Estimates for ideal, clean interfaces

## P42/mnm RuO2(110) on P-6m2 LiPd(0001)
ML-estimated r2SCAN+rVV10 results
interfacial work of separation: 3.5 J m⁻²

## Pnma SrRuO3(010) on C2/m As2Te3(001)
ML-estimated r2SCAN+rVV10 results
remark: this method failed a lab check: work of separation
interfacial work of separation: 0.9 J m⁻²

## cubic Ge(111)/tetragonal PbTiO3(100)
ML-estimated r2SCAN+rVV10 results
interfacial work of separation: 0.9 J m⁻²

## tetragonal Ti4O5(001)/tetragonal CaO2(001)
ML-estimated r2SCAN+rVV10 results
remark: this method failed a lab check: work of separation
interfacial work of separation: 5.8 J m⁻²

## TaN(10-10) [P-62m]/monoclinic Pd7Se2(001)
ML-estimated r2SCAN+rVV10 results
interfacial work of separation: 3.6 J m⁻²

## hexagonal LiPd(0001)/fcc Cu(100)
ML-estimated r2SCAN+rVV10 results
interfacial work of separation: 3.1 J m⁻²

## monoclinic Ni3Sn4(001)/cubic CsCl(110)
ML-estimated r2SCAN+rVV10 results
remark: this method failed a lab check: work of separation
interfacial work of separation: 0.4 J m⁻²

## hexagonal Ti(10-10)/cubic Ca(110)
ML-estimated r2SCAN+rVV10 results
interfacial work of separation: 1.9 J m⁻²

## rhombohedral PdCoO2(0001)/orthorhombic GaO2H(100)
ML-estimated r2SCAN+rVV10 results
remark: this method failed a lab check: work of separation
interfacial work of separation: 1.5 J m⁻²

## hexagonal Nb5N6(0001)/hexagonal BeO(0001)A
ML-estimated r2SCAN+rVV10 results
remark: this method failed a lab check: work of separation
interfacial work of separation: 3.7 J m⁻²

## cubic ScSb(100)/hexagonal CdSe(10-10)
ML-estimated r2SCAN+rVV10 results
remark: this method failed a lab check: work of separation
interfacial work of separation: 0.6 J m⁻²

## MgCu2-type ZrW2(100)/TiO2(112) [I4_1/amd]
ML-estimated r2SCAN+rVV10 results
remark: this method failed a lab check: work of separation
interfacial work of separation: 2.9 J m⁻²

## double perovskite Ca3WO6(001)/tetragonal K2MgH4(001)
ML-estimated r2SCAN+rVV10 results
interfacial work of separation: 1 J m⁻²

## TiN(001)–TaB(111) (CrB type) interface
ML-estimated r2SCAN+rVV10 results
remark: this method has passed no lab check, and failed one on pairs that react
interfacial work of separation: 2.4 J m⁻²

## monoclinic Nb6C5(11-1)/orthorhombic Ti6Ge5(110)
ML-estimated r2SCAN+rVV10 results
interfacial work of separation: 3.8 J m⁻²

## orthorhombic MgSiN2(100)/monoclinic Nb2O5(001)
ML-estimated r2SCAN+rVV10 results
interfacial work of separation: 1.8 J m⁻²